1. Fe2O3F3 in P1: ML-r2SCAN+U shifted to the HSE06 gap photon energy at which the direct absorption coefficient reaches 1 μm⁻¹ 1.67 eV
2. B10H10O4 in P2/m: ML-r2SCAN+rVV10 shifted to the HSE06 gap photon energy at which the direct absorption coefficient reaches 1 μm⁻¹ 5.36 eV
3. La9Nd3Tl4S24 in R-3: ML-r2SCAN shifted to the HSE06 gap + spin-orbit coupling photon energy at which the direct absorption coefficient reaches 1 μm⁻¹ 1.79 eV
4. CaAgBiF6 in P213: ML-r2SCAN shifted to the HSE06 gap photon energy at which the direct absorption coefficient reaches 1 μm⁻¹ 5.52 eV
5. CdSr2PoO6 in Fm-3m: ML-r2SCAN shifted to the HSE06 gap + spin-orbit coupling photon energy at which the direct absorption coefficient reaches 1 μm⁻¹ 2.00 eV
6. V2Cs2Ge2Se5S5 in P-1: ML-r2SCAN+rVV10 shifted to the HSE06 gap photon energy at which the direct absorption coefficient reaches 1 μm⁻¹ 1.95 eV
7. CsPaTiO5 in C2/c: ML-r2SCAN shifted to the HSE06 gap + spin-orbit coupling photon energy at which the direct absorption coefficient reaches 1 μm⁻¹ 5.14 eV
8. Mo3Be12S7O14 in F-43m: ML-r2SCAN shifted to the HSE06 gap photon energy at which the direct absorption coefficient reaches 1 μm⁻¹ 2.10 eV